Surrogate-model predictions

Compound; Theory; Remark; Work of separation [J/m²]
titanium disilicide (001) (Cmcm) with a B27-TiB(001) overlayer; ML-estimated r2SCAN+rVV10; -; 3.63
mullite-type Bi2Al4O9(001) with a L21 Co2MnAl(100) overlayer; ML-estimated r2SCAN+rVV10; this method failed a lab check: work of separation; 1.49
P63/mcm Nb5N6(0001) on R-3m KNdTe2(0001); ML-estimated r2SCAN+rVV10; this method failed a lab check: work of separation; 0.98
iridium(001) on top of CrB-structured tantalum monoboride (101); ML-estimated r2SCAN+rVV10; this method has passed no lab check, and failed one on pairs that react; 5.18
cubic zirconia(110) with an orthorhombic FeAl6(100) overlayer; ML-estimated r2SCAN+rVV10; this method failed a lab check: work of separation; 2.01
P-3m1 MgCl2(0001) on R-3 BaSnF6(10-10); ML-estimated r2SCAN+rVV10; -; 0.16
hexagonal titanium(0001) with a fcc platinum(111) overlayer; ML-estimated r2SCAN+rVV10; -; 6.52
rutile ruthenium dioxide (101) with a hexagonal zirconium(10-10) overlayer; ML-estimated r2SCAN+rVV10; -; 6.45